Machine-learning estimates, not calculations

compound & method & remark & work of separation [J/m2] \\
\hline
Pnma Co2Si (001)/I4/mcm W5Si3 (101) interface & estimated r²SCAN+rVV10 & - & 4.23 \\
P4/nmm TaMoN (001)/P42/mnm RuIn3 (001) interface & estimated r²SCAN+rVV10 & this method failed a lab check: work of separation & 1.2 \\
film of Au (001) on CrB-structured NbB (111) & estimated r²SCAN+rVV10 & this method has passed no lab check, and failed one on pairs that react & 3.32 \\
P-3m1 Ta2C (10-10)/Fm-3m TbAs (100) interface & estimated r²SCAN+rVV10 & - & 2.92 \\
P4/mmm TiAlN2 (001) [rock salt (100)]/Cmcm ZrSi2 (010) interface & estimated r²SCAN+rVV10 & - & 2.72 \\
P42/mnm Ti2N(110) on Pnnm CaCl2(010) & estimated r²SCAN+rVV10 & this method failed a lab check: work of separation & 0.84 \\
P63/mmc Ti3Al(0001) on P21/c MoO2(100) & estimated r²SCAN+rVV10 & - & 3.88 \\
P42/mnm CrO2 (101)/Im-3m Ta (100) interface & estimated r²SCAN+rVV10 & - & 4.7 \\
F-43m CuCl (100)/I41/a CaMoO4 (001) interface & estimated r²SCAN+rVV10 & - & 0.62 \\
Pm-3m YZn(100) on P213 PdGa(111) & estimated r²SCAN+rVV10 & - & 3.59 \\
Pm-3m PrMg (100)/Pnnm InS (100) interface & estimated r²SCAN+rVV10 & this method failed a lab check: work of separation & 2.9 \\
Cmcm NiB (010)/I4/mmm VNi3 (112) interface & estimated r²SCAN+rVV10 & - & 4.02 \\
I4/mmm WSi2 (110)/Fm-3m K2S (111) interface & estimated r²SCAN+rVV10 & this method failed a lab check: work of separation & 0.47 \\
Fm-3m ScN (100)/Fm-3m RbCl (100) interface & estimated r²SCAN+rVV10 & - & 0.36 \\
R-3m Ba2PCl(01-12) on F-43m GaP(111)B & estimated r²SCAN+rVV10 & - & 1.12 \\
Pm-3m VTc (110)/Im-3m W (110) interface & estimated r²SCAN+rVV10 & - & 5.87 \\
Pna21 BiInO3 (100)/P3221 SiO2 (10-11) interface & estimated r²SCAN+rVV10 & - & 1.86 \\
I4/mmm HfH2 (112)/P-4m2 InGaP2 (100) [zincblende (110)] interface & estimated r²SCAN+rVV10 & this method failed a lab check: work of separation & 1.78 \\
Pnma LaFeO3(110) on Pnma LaGaO3(110) & estimated r²SCAN+rVV10 & - & 3.25 \\
Fm-3m K2SnCl6 (100)/I-42m Ag2BaGeS4 (001) interface & estimated r²SCAN+rVV10 & - & 0.34 \\
film of CuZn (110) on SnO2-terminated cubic perovskite-structured BaSnO3 (001) & estimated r²SCAN+rVV10 & this method failed a lab check: a work of adhesion's change between two substrates & 1.51 \\
Pt3Sn(111) on Sr-ended SrZrO3(010) (orthorhombic perovskite structure) & estimated r²SCAN+rVV10 & this method failed a lab check: a work of adhesion's change between two substrates & 1.15 \\
I4/mmm TiGa3(112) on Pm-3m K3AuO(100) & estimated r²SCAN+rVV10 & this method failed a lab check: work of separation & 0.81 \\
Pm-3m TiRe (111)/I4/mmm Dy2O2Te (103) interface & estimated r²SCAN+rVV10 & this method failed a lab check: work of separation & 1.99 \\
Fm-3m Au (111)/C2/m Sb2AsS2 (20-1) interface & estimated r²SCAN+rVV10 & this method failed a lab check: work of separation & 0.87 \\
Fm-3m Ar (110)/Fm-3m RbCl (110) interface & estimated r²SCAN+rVV10 & - & 0.08 \\
P-6m2 TaN (10-10)/P21/m HfTe3 (001) interface & estimated r²SCAN+rVV10 & - & 0.54 \\
Pm-3m SrHg(110) on Pm-3m YPt3(100) & estimated r²SCAN+rVV10 & - & 3.1 \\
Fm-3m YP (100)/P-3m1 Sc2C (0001) interface & estimated r²SCAN+rVV10 & - & 1.94 \\
Pm-3m TiRe (100)/I4/mcm RbN3 (001) interface & estimated r²SCAN+rVV10 & this method failed a lab check: work of separation & 1.75 \\
Immm Ti3B4 (001)/Fddd BaAu2P4 (001) interface & estimated r²SCAN+rVV10 & this method failed a lab check: work of separation & 2.69 \\
P3121 BeF2(10-10) on I-42d CuGaSe2(101) & estimated r²SCAN+rVV10 & - & 0.59 \\